Within ML-r2SCAN, the (100) facet of LuSbO<sub>4</sub> (space group I4<sub>1</sub>/amd) is found to have an ionization potential (IP) of 7.61 eV.
Sr<sub>3</sub>CaAl<sub>2</sub>CoO<sub>10</sub> (space group I4mm) was studied in ML-r2SCAN, where its modulus of rigidity equals 90 GPa.
Within ML-r²SCAN with HSE06 band edges, F incorporated on the O sublattice in RbZn<sub>2</sub>(HPO<sub>4</sub>)(PO<sub>4</sub>) (space group P-1) (in the growth limit that most favours this defect) (remark: further charges may be stable) is found to have a midgap formation energy of 1.28 eV.
Within an ML model of a dielectric-dependent hybrid+SOC, the PbSnO<sub>3</sub>/AgNbO<sub>3</sub> heterojunction grown on Ba<sub>0.5</sub>Ca<sub>0.5</sub>HfO<sub>3</sub>(001) (remark: this method failed a lab check) is found to have a valence band offset E<sub>v</sub>(first layer) − E<sub>v</sub>(second layer) of -0.27 eV.
BaMnIn<sub>3</sub>Pt<sub>2</sub>O<sub>13</sub> (space group I2<sub>1</sub>3) was studied in ML-r2SCAN, where its predicted band-gap energy equals 0.00 eV.
Within ML-r2SCAN, VCo2Rh (space group P4/mmm) is found to have a modulus of rigidity of 113 GPa.
Within ML-r²SCAN+rVV10, an isolated Ga impurity in Bi (space group C2/m) is found to have a solution energy relative to the elemental solute of 0.42 eV.
Within ML-r²SCAN+rVV10, Cu2GeTeSe2 (space group Imm2) is found to have a bulk modulus K of 67 GPa.
Within ML-r2SCAN, the (11-20) facet of Ti<sub>3</sub>NbN<sub>4</sub> (space group R3m) is found to have a r2SCAN-calculated hydrogen adsorption energy ΔE_H of -0.83 eV.
A neutral As vacancy defect in BeAl<sub>2</sub>SiAs<sub>4</sub> (space group Pc) (in the arsenic-rich limit) was studied in ML-r2SCAN, where its formation enthalpy equals 3.76 eV.
CdSn<sub>3</sub>Ge<sub>4</sub>Te<sub>8</sub> (space group R3m) was studied in ML-r²SCAN+rVV10, where its static ε<sub>r</sub> equals 176.
Within ML-r²SCAN+rVV10, Ba3Sr3Te4Se2 (space group P-3c1) is found to have a bulk modulus K of 37.1 GPa.
An isolated Ca impurity in Fe (space group P4<sub>1</sub>32) was studied in ML-r2SCAN, where its solution energy relative to the elemental solute equals 3.01 eV.
Within ML-r²SCAN+rVV10 with HSE06 band edges, the Sc(10-10)/single-layer WSe<sub>2</sub> contact (remark: this method failed a lab check) is found to have a Schottky barrier to the conduction band of 0.85 eV.
Within ML-r²SCAN with HSE06 band edges, ScCu on AlN(0001) (remark: this method failed a lab check) is found to have a Schottky barrier to the conduction band of 2.96 eV.
P vacancy in Sr4Si4AsP7 (space group P3m1) (in the growth that favours it most) was studied in ML-r²SCAN with HSE06 band edges (remark: further charges may be stable), where its midgap formation energy equals 1.14 eV.
USnTe<sub>4</sub> (space group P2/m) was studied in ML-r²SCAN+rVV10, where its formation enthalpy equals -0.56 eV/atom.
VCoIr<sub>22</sub> (space group Cmmm) was studied in ML-r2SCAN, where its predicted band-gap energy equals 0.00 eV.
Within ML-r²SCAN+rVV10 with HSE06 band edges, a P4/nmm PrSF(001)/C2/m As<sub>2</sub>Te<sub>3</sub>(201) heterostructure (remark: 4f levels left out) is found to have a valence band offset E<sub>v</sub>(film) − E<sub>v</sub>(substrate) of -1.64 eV.
Cs<sub>6</sub>LiTl<sub>5</sub>Sn<sub>7</sub> (space group P1) was studied in ML-r2SCAN, where its bulk modulus K equals 11.6 GPa.
Within ML-r2SCAN, the (001) surface of CaLaPt (space group Pnma) is found to have a work function Φ of 2.59 eV.
Within ML-r2SCAN, the (10-11) facet of K<sub>3</sub>AcSb<sub>2</sub>O<sub>6</sub> (space group P-3m1) (from the bulk band edges) is found to have an ionization potential (IP) of 4.10 eV.
crystalline Ni<sub>3</sub>Al on top of amorphous SiO<sub>2</sub> was studied in ML-r2SCAN (remark: a learned potential made the glass; this method failed a lab check), where its eWF equals 4.55 eV.
the GaPSb (Sb content 68.75%)/AlGaAs (Al content 50%) heterojunction grown on Ge(110) was studied in ML-HSE06+SOC (remark: this method failed a lab check), where its conduction band offset E<sub>c</sub>(second layer) − E<sub>c</sub>(first layer) equals 0.31 eV.
Pm-3m YPt<sub>3</sub>(100) on P-6m2 WN(10-10) was studied in ML-r²SCAN+rVV10 (remark: this method failed a lab check), where its ideal work of separation equals 2.77 J/m2.
Within ML-r2SCAN, crystalline Pt<sub>3</sub>Zn on top of amorphous HfO<sub>2</sub> (remark: a learned potential made the glass; this method failed a lab check) is found to have an eWF of 5.08 eV.
TlAgMgCaSe4 (space group P3m1) was studied in ML-HSE06, where its predicted band-gap energy equals 0.35 eV.
the RhTe<sub>2</sub>/single-layer GaSe contact was studied in ML-r²SCAN+rVV10 with HSE06 band edges (remark: this method failed a lab check), where its Schottky barrier to the conduction band equals 1.46 eV.
O incorporated on the N sublattice in Li<sub>8</sub>N<sub>2</sub>Se (space group I4<sub>1</sub>md) (in the growth limit that most favours this defect) was studied in ML-r²SCAN with HSE06 band edges (remark: further charges may be stable), where its midgap formation energy equals 0.26 eV.
Within ML-r²SCAN+rVV10, BL MgBr<sub>2</sub> (remark: this method failed a lab check) is found to have a W<sub>sep</sub> of 0.175 J/m2.
Within ML-r²SCAN with HSE06 band edges, Mn on Ca's site in BaCaGeO4 (space group P21/m) (remark: further charges may be stable) is found to have a trap level E<sub>t</sub> − E<sub>v</sub> (+/0) of 2.21 eV.
The (102) surface of OsW17S36 (space group Amm2) was studied in ML-r2SCAN, where its E<sub>surf</sub> equals 1.12 J/m2.